- bilayer BiSbTe3: ML-r²SCAN+rVV10 (remark: this method failed a lab check) work of separation 0.31 J/m²
- Ga5PdSc6 (space group #155): ML-HSE06 estimated band gap 0.0 eV
- a-AlMgSiOx (Al:Mg:Si = 72:15:13): ML-r²SCAN with HSE06's shift (remark: a learned potential made the glass; this method failed a lab check) estimated Tauc gap 5.5 eV
- junction between In0.125Al0.875P and In0.125Al0.375Ga0.5As0.4375P0.5625, (001) orientation, at the in-plane lattice constant of GaAs0.5625P0.4375: ML-HSE06 + spin-orbit coupling (remark: this method failed a lab check) hole barrier from the first layer into the second -0.5 eV
- t-HfO2(001)/Ba2ZrO4(001) junction, coincidence cell 2: ML-r²SCAN+rVV10 (remark: this method failed a lab check) work of separation 0.9 J/m²
- zinc metasilicate (space group #148), (11-20)-oriented surface, from the bulk band edges: ML-HSE06 ionization potential 9.0 eV
- GaPd (space group #71), (017)-oriented surface: ML-PBEsol work function 4.6 eV
- BiSiSbO6 (space group #149), (0001)-oriented surface: ML-r2SCAN ionization potential 5.3 eV